Surrogate-model predictions

ML-estimated HSE06 hybrid DFT gives Mn on the Hf site adjacent to Y on the Hf site in Hf1 O4 Si1 (space group I4_1/amd, no. 141) a pair binding energy ((Mn_Hf-Y_Hf) (q = -2) formed from Mn_Hf (q = -1) + Y_Hf (q = -1), > 0 is attractive) of -0.2 eV.

ML-HSE06 hybrid DFT gives Sc on Mg's site next to Zn on Mg's site in MgO (space group Fm-3m) a pair binding energy ((Sc_Mg-Zn_Mg) (q = +2) formed from Sc_Mg (q = +1) + Zn_Mg (q = +1), > 0 is attractive) of -0.32 eV.

ML-predicted HSE06 hybrid DFT gives Mo on the Ga site adjacent to interstitial Ga in beta-Ga2O3 a pair binding energy (neutral defects, > 0 is attractive) of 0.76 eV.

surrogate HSE06 hybrid DFT predicts that Se on the N site adjacent to a Si vacancy in N2 O1 Si2 (space group Cmc2_1, no. 36) has a pair binding energy ((Se_N-V_Si) (q = -3) formed from Se_N (q = +1) + V_Si (q = -4), > 0 is attractive) of 4.71 eV.

ML-estimated HSE06 hybrid DFT gives Mg on the Si site adjacent to Nb on the Si site in low quartz (SiO2) a pair binding energy ((Mg_Si-Nb_Si) (q = 0) formed from Mg_Si (q = -1) + Nb_Si (q = +1), > 0 is attractive) of 1.81 eV.

estimated HSE06 hybrid DFT gives S on the O site adjacent to Ti on the Al site in sapphire (Al2O3) a pair binding energy ((S_O-Ti_Al) (q = -1) formed from S_O (q = 0) + Ti_Al (q = -1), > 0 is attractive) of 0.35 eV.

estimated HSE06 hybrid DFT predicts that Sc on the Zn site adjacent to Zr on the Zn site in O1 Zn1 has a pair binding energy (Fermi energy at mid-gap, > 0 is attractive) of -0.84 eV.

surrogate HSE06 hybrid DFT predicts that Ba on the Sn site adjacent to Hf on the Sn site in rutile SnO2 (space group P4_2/mnm, no. 136) has a pair binding energy (Fermi energy at the conduction band edge, > 0 is attractive) of 0.27 eV.

estimated HSE06 hybrid DFT gives Sn on Ga's site next to Ti on Ga's site in zinc-blende GaSb (space group F-43m) a pair binding energy (Fermi energy at mid-gap, > 0 is attractive) of -0.2 eV.

ML-predicted HSE06 hybrid DFT gives F on O's site next to Ga on Be's site in wurtzite BeO (space group P63mc) a pair binding energy (neutral defects, > 0 is attractive) of 3.95 eV.

ML-estimated HSE06 hybrid DFT predicts that Mg on the Si site adjacent to Zn on the C site in 4H-SiC has a pair binding energy ((Mg_Si-Zn_C) (q = +2) formed from Mg_Si (q = +1) + Zn_C (q = +1), > 0 is attractive) of 2.15 eV.

estimated HSE06 hybrid DFT predicts that interstitial F next to interstitial Fe in diamond cubic Si (space group Fd-3m) has a pair binding energy (Fermi energy at the valence band edge, > 0 is attractive) of -0.18 eV.